Machine-learning estimates, not calculations

We ran ML-predicted r²SCAN+rVV10 on YZn(110) grown on LaCuOSe(100) (remark: this method failed a lab check: work of separation) and found that its ideal work of separation is 1.7 J m-2. When TiSi(001) grown on AlInN2(010) [wurtzite (10-10)] is calculated with ML-predicted r²SCAN+rVV10 (remark: this method failed a lab check: work of separation), the ideal work of separation is 2.2 J m-2. When Rh2S3(100) grown on Ar(111) is calculated with ML-predicted r²SCAN+rVV10, the ideal work of separation is 0.2 J m-2. When Ni3Sn4(100) grown on ZrTe(11-20) is calculated with ML-predicted r²SCAN+rVV10, the ideal work of separation is 1.9 J m-2. When MnGa(001) grown on Ca3WO6(010) is calculated with ML-predicted r²SCAN+rVV10 (remark: this method failed a lab check: work of separation), the ideal work of separation is 1.8 J m-2. When HfN(100) grown on SrCaGe(100) is calculated with ML-predicted r²SCAN+rVV10 (remark: this method failed a lab check: work of separation), the ideal work of separation is 0.7 J m-2. We ran ML-predicted r²SCAN+rVV10 on Fm-3m Al(111) on P213 RuGe(100) (remark: this method failed a lab check: work of separation) and found that its ideal work of separation is 3.1 J m-2. When Ti2O(0001) grown on CoGa(111) is calculated with ML-predicted r²SCAN+rVV10, the ideal work of separation is 5.3 J m-2. We ran ML-predicted r²SCAN+rVV10 on Sn(100)/Si-ended RuSi(111) (remark: this method has passed no lab check, and failed one on pairs that react) and found that its ideal work of separation is 1.6 J m-2. We ran ML-predicted r²SCAN+rVV10 on Pb(100) grown on TeO2(100) (remark: this method failed a lab check: work of separation) and found that its ideal work of separation is 0.4 J m-2. When ZrB2(0001) grown on VIr3(111) is calculated with ML-predicted r²SCAN+rVV10, the ideal work of separation is 6.2 J m-2. When WC(10-11) grown on Ti2GaC(0001) is calculated with ML-predicted r²SCAN+rVV10, the ideal work of separation is 5.1 J m-2. When GaF3(01-12) grown on ZnPtF6(01-12) is calculated with ML-predicted r²SCAN+rVV10, the ideal work of separation is 1.4 J m-2. We ran ML-predicted r²SCAN+rVV10 on Ti5Si3(10-10) grown on Mg(10-11) and found that its ideal work of separation is 2.5 J m-2. We ran ML-predicted r²SCAN+rVV10 on P-4m2 InGaP2(100) [zincblende (110)] on Pbam Bi2Al4O9(100) and found that its ideal work of separation is 0.8 J m-2. When C2/m Sr2Ru3O10(10-1) on I41md TaAs(001) is calculated with ML-predicted r²SCAN+rVV10, the ideal work of separation is 5.5 J m-2.